Machine-learning estimates, not calculations

[ML-r2SCAN+rVV10] Pm-3m TiTc(110) on Fd-3m Ti2C(100): work of separation (WoS) = 4.02 J/m^2